* YGa6Cu6Ag3Sn (Pmmm), (031) surface: ML-r2SCAN γ_surf 0.99 J/m^2
* Ga3 Hf8 N2 (C2/m, #12), (110) surface: ML-r2SCAN γ_surf 2.02 J/m^2
* Be1 In4 Se7 (C2, #5), (001) surface: ML-r2SCAN+rVV10 γ_surf 0.56 J/m^2
* Os2 Pt1 S6 (Pnnm, #58), (100) surface: ML-r2SCAN γ_surf 1.00 J/m^2
* Au2 Sc1 (I4/mmm, #139), (001) surface: ML-r2SCAN γ_surf 1.62 J/m^2
* Cu2 Fe1 Se4 Si1 (I-42m, #121), (001) surface: ML-r2SCAN γ_surf 0.38 J/m^2
* Mn1 Ta5 (C2/m, #12), (100) surface: ML-r2SCAN γ_surf 2.90 J/m^2
* ScSbN (P63/mmc), (11-24) surface: ML-r2SCAN γ_surf 0.46 J/m^2
* Bi7 Ni8 Sc8 W1 (F-43m, #216), (110) surface: ML-r2SCAN γ_surf 1.26 J/m^2
* Ra2Ni2As2O (C2/m), (111) surface: ML-r2SCAN γ_surf 0.55 J/m^2
* cesium germanium iodide (R3m, #160), (01-15) surface: ML-r2SCAN γ_surf 0.09 J/m^2
* Ca1 F12 Sn3 (P-43m, #215), (210) surface: ML-r2SCAN+D4 γ_surf 0.24 J/m^2
* Ti3VS4 (P2/m), (001) surface: ML-r2SCAN+rVV10 γ_surf 1.26 J/m^2
* Co10Be3N7 (P4mm), (100) surface: ML-r2SCAN γ_surf 1.45 J/m^2
* Ge1 In2 Se1 (I-42d, #122), (001) surface: ML-r2SCAN γ_surf 0.62 J/m^2
* Bi1 O2 Tl1 (P63/mmc, #194), (10-13) surface: ML-r2SCAN+rVV10 γ_surf 0.31 J/m^2
* O1 S1 Zn1 (R3m, #160), (11-20) surface: ML-r2SCAN+rVV10 γ_surf 0.57 J/m^2
* As2 C9 Cs1 Ga1 (P21/c, #14), (100) surface: ML-r2SCAN+rVV10 γ_surf 0.12 J/m^2
* As1 Ga2 P1 (P-4m2, #115), (112) surface: ML-r2SCAN γ_surf 0.80 J/m^2
* K1 Mn1 S3 U1 (Cmcm, #63), (111) surface: ML-r2SCAN+rVV10 γ_surf 0.62 J/m^2
* B1 Ca1 Cu1 Ga2 Ir3 (I4/mmm, #139), (112) surface: ML-r2SCAN γ_surf 1.56 J/m^2
* strontium aluminum tantalate (I4/m, #87), (110) surface: ML-r2SCAN+rVV10 γ_surf 1.69 J/m^2
* Co4 In3 (P6/mmm, #191), (11-20) surface: ML-r2SCAN γ_surf 1.20 J/m^2
* Fe2 Ni1 Pd1 (P4/mmm, #123), (112) surface: ML-r2SCAN γ_surf 2.06 J/m^2
* Ba2 I1 O1 (Cmce, #64), (110) surface: ML-r2SCAN γ_surf 0.23 J/m^2
* Lu2SnTe (I41/amd), (001) surface: ML-r2SCAN γ_surf 0.61 J/m^2
* In1 K1 O1 (P63/mmc, #194), (0001) surface: ML-r2SCAN+rVV10 γ_surf 0.42 J/m^2
* As2 Ca1 Mg2 (P-3m1, #164), (20-21) surface: ML-r2SCAN+rVV10 γ_surf 0.87 J/m^2
* La2 Ru1 Zr1 (P21/m, #11), (100) surface: ML-r2SCAN γ_surf 0.73 J/m^2
* Br1 Cr2 O6 V1 (Pnma, #62), (011) surface: ML-r2SCAN γ_surf 0.58 J/m^2
* tin selenide (Pm-3m, #221), (111) surface: ML-r2SCAN+rVV10 γ_surf 0.15 J/m^2
* As1 Be4 Co4 (I-4, #82), (110) surface: ML-r2SCAN γ_surf 1.55 J/m^2